* SnAsF₇ (space group P1): ML-r2SCAN+rVV10 shifted to the HSE06 gap refractive-index anisotropy at 589 nm 0.050